A fitted model's guesses for known or invented materials:

We ran ML-r2SCAN+rVV10 on trigonal Rb2NaLuSb2 [No. 143] and found that its formation energy per atom is -0.77 eV atom⁻¹. When Rh2O(NO4) [I41/amd] is calculated with ML-r2SCAN+U, the estimated energy band gap is 0.00 eV. We ran ML-r2SCAN and r2SCAN+rVV10 on monoclinic TlInTeSe [No. 9] and found that its high-frequency dielectric constant is 9.1. We ran ML-HSE06 on tetragonal K2MoBr2F4 [No. 139] and found that its estimated energy band gap is 2.40 eV. When a ScNi/AlGaSb2(110) Schottky contact is calculated with ML-r2SCAN, the energy per unit interface area is -0.15 J m⁻². We ran ML-r2SCAN+rVV10 on K3Cr4Te12Ir2 [Pmmn] and found that its Drude plasma frequency is 1.60 eV. We ran ML-r2SCAN+rVV10 on a-C0.54Si0.38H0.08 (mass density 2.046 g cm⁻³) (remark: a learned potential made the glass) and found that its elastic modulus is 148 GPa. We ran ML-r2SCAN+rVV10 with HSE06 band edges on fcc Pd(110) on a tetragonal AgGaS2(101) substrate (remark: this method failed a lab check) and found that its Schottky barrier to the conduction band is 1.16 eV. When a K vacancy in monoclinic KAlGe2O6 [No. 15] is calculated with ML-DD-RSH-CAM (remark: further charges may be stable), the acceptor ionization energy (−1/0) is 2.41 eV. When Tm2SnIr2Pd3 [Pnma] is calculated with ML-r2SCAN, the Drude plasma frequency is 2.85 eV. We ran ML-r2SCAN+rVV10 on monoclinic lithium tartrate (C4H4Li2O6) [No. 5] and found that its m_h* is 6.5 m_0. When a Ba(110)/TaSi2(0001) stack is calculated with ML-r2SCAN+rVV10 (remark: this method failed a lab check), the reversible work per unit area to separate the interface into two free surfaces is 1.78 J m⁻².